Estimated by a model fitted to DFT

When the S_Si-Be_i complex in silicon is calculated with ML-estimated HSE06, the pair binding energy for a Fermi level at the valence band's top is -0.14 eV.
We ran ML-estimated HSE06 on the Be_Zr-N_O complex in monoclinic ZrO2 and found that its pair binding energy (Be_Zr(-2) + N_O(-1) → Be_Zr–N_O(-3)) is -0.49 eV.
We ran ML-estimated HSE06 on interstitial Li next to interstitial N in 4H-SiC and found that its binding energy for Li_i(+1) + N_i(0) → Li_i–N_i(+1) is 0.97 eV.
We ran ML-predicted HSE06 on beryllium replacing a titanium atom paired with niobium in place of one titanium atom in rutile TiO2 (P42/mnm) and found that its complex binding energy for total charge -1 is 0.21 eV.